Approximate values from a learned model for possibly hypothetical materials (not first-principles results):

tetragonal Sc5RuGa4 (space group P4/mmm) by ML-r²SCAN -> solar absorptance αs (opaque) 44 %
tetragonal ScRu2SbAs (space group P4/nmm) by ML-r²SCAN -> solar absorptance αs (opaque) 48 %
tetragonal V3Fe3Sn4 (space group P4/mmm) by ML-r²SCAN -> solar absorptance αs (opaque) 43 %
trigonal Mn8B4Pd21Au3 (space group P-3m1) by ML-r²SCAN -> solar absorptance αs (opaque) 39 %
SrNi2HgGe4Pd2 (space group P-6) by ML-r²SCAN -> solar absorptance αs (opaque) 38 %
rhombohedral MnAl3VRe (space group R-3m) by ML-r²SCAN -> solar absorptance αs (opaque) 45 %
monoclinic Sc2Ag2SnSe8 (space group Pm) by ML-r²SCAN -> solar absorptance αs (opaque) 65 %
La3Mg3Pd2In (space group P-62m) by ML-r²SCAN -> solar absorptance αs (opaque) 39 %
monoclinic La6B2NBr3 (space group C2/m) by ML-r²SCAN -> solar absorptance αs (opaque) 65 %
monoclinic TaNi3 by ML-r²SCAN -> solar absorptance αs (opaque) 43 %
BaPbB12 (space group Fm-3m) by ML-r²SCAN -> solar absorptance αs (opaque) 67 %
cubic SrTh8Mg7Cu32 (space group F-43m) by ML-r²SCAN -> solar absorptance αs (opaque) 33 %
tetragonal CaAu6Ga (space group P4/mmm) by ML-r²SCAN -> solar absorptance αs (opaque) 29 %
tetragonal Ca4MnSn4Rh3 (space group P4/nmm) by ML-r²SCAN+rVV10 -> solar absorptance αs (opaque) 47 %
orthorhombic Y3SnP2 (space group Immm) by ML-r²SCAN+rVV10 -> solar absorptance αs (opaque) 58 %
trigonal Pt7Nb2 (space group P-31m) by ML-r²SCAN -> solar absorptance αs (opaque) 39 %